Machine-learning estimates, not calculations

- 4H-SiC, W occupying one Si site in the first coordination shell of O substituting for Si: estimated HSE06 complex binding energy with E_F at the valence band's top -0.96 eV
- polar orthorhombic HfO2, K_Hf-S_O complex: ML-HSE06 energy gain upon K_Hf(-3) + S_O(+2) → K_Hf–S_O(-1) 2.34 eV